* Tl3BiS3 (P21/m): ML-r2SCAN meta-GGA density-of-states mass md* for holes 0.79 mₑ
* RbMoF7 (P21/m): ML-r²SCAN+U density-of-states mass md* for holes 18.9 mₑ
* C7H7ClN2 (Cc): ML-r²SCAN+rVV10 density-of-states mass md* for holes 8.3 mₑ
* Y3AuSnSe7 (P63): ML-r²SCAN+rVV10 density-of-states mass md* for holes 1.88 mₑ
* CoAlSi2Se6 (R3): ML-r²SCAN+rVV10 density-of-states mass md* for holes 6.2 mₑ
* RbTlBr4 (Cmcm): ML-r²SCAN+rVV10 density-of-states mass md* for holes 4.1 mₑ
* Bi2Se2Te (Pnma): ML-r²SCAN+rVV10 density-of-states mass md* for holes 1.50 mₑ
* SrNb2Co3IrO12 (C2/m): ML-r²SCAN+U density-of-states mass md* for holes 4.6 mₑ